crystal  symmetry  functional  average volume per atom [Å^3/atom]
GaTaSiSb4  P4122  ML-DFT-r2SCAN  25.1